- glassy aluminum tantalum silicon oxide (Al0.74Ta0.15Si0.11O1.705): an ML model of a learned potential density 3.83 g/cm³
- glassy Se-Sb-As (23 at.% Sb and 19 at.% As, balance Se): an ML model of a learned potential density 4.80 g/cm³
- amorphous Mg40Si33Al27 oxide: an ML model of a learned potential density 2.69 g/cm³
- glassy Si-Ti-Hf-O (cation ratio Si:Ti:Hf = 59:32:9): an ML model of a learned potential density 3.03 g/cm³
- glassy GeTaON (18.4 at.% Ge, 16.3 at.% Ta, 41.2 at.% O and 24.2 at.% N): an ML model of a learned potential density 5.78 g/cm³
- glassy silicon strontium aluminum oxide (Si0.53Sr0.37Al0.1O1.58): an ML model of a learned potential density 3.25 g/cm³
- glassy Se-Te-Sb (23 at.% Te and 21 at.% Sb, balance Se): an ML model of a learned potential density 5.21 g/cm³
- glassy gallium lanthanum tantalum oxide (Ga0.45La0.42Ta0.13O1.63): an ML model of a learned potential density 5.75 g/cm³
- glassy Te-Ge-Se (16 at.% Ge and 15 at.% Se, balance Te): an ML model of a learned potential density 5.22 g/cm³
- amorphous Sb87Al13 oxynitride with 12% N: an ML model of a learned potential density 4.79 g/cm³
- amorphous Ge23Sb10Te67: an ML model of a learned potential density 5.56 g/cm³
- glassy Ge-Se-Si (34 at.% Se and 23 at.% Si, balance Ge): an ML model of a learned potential density 4.19 g/cm³
- amorphous Si55Mg26Ta11Ti8 oxide: an ML model of a learned potential density 3.16 g/cm³
- amorphous S oxynitride with 5% N: an ML model of a learned potential density 2.95 g/cm³
- glassy silicon tantalum lanthanum oxide (Si0.66Ta0.24La0.1O2.07): an ML model of a learned potential density 3.80 g/cm³
- amorphous Ge55Al28Sr17 oxynitride with 34% N: an ML model of a learned potential density 3.85 g/cm³
- glassy silicon lanthanum yttrium oxide (Si0.42La0.3Y0.28O1.71): an ML model of a learned potential density 4.54 g/cm³
- glassy Te-Si-Se-Ge (28 at.% Si, 23 at.% Se and 14 at.% Ge, balance Te): an ML model of a learned potential density 4.07 g/cm³
- glassy SiYTaON (20 at.% Si, 12.8 at.% Y, 3.6 at.% Ta, 54 at.% O and 9.5 at.% N): an ML model of a learned potential density 4.12 g/cm³
- glassy germanium strontium oxide (Ge0.7Sr0.3O1.7): an ML model of a learned potential density 3.86 g/cm³
- amorphous As27Te15Sb8S41Se9: an ML model of a learned potential density 3.94 g/cm³
- glassy Se-Ge-As (20 at.% Ge and 17 at.% As, balance Se): an ML model of a learned potential density 4.02 g/cm³
- glassy silicon magnesium yttrium oxide (Si0.62Mg0.22Y0.16O1.7): an ML model of a learned potential density 2.90 g/cm³
- amorphous Ge19Bi19Te62: an ML model of a learned potential density 5.64 g/cm³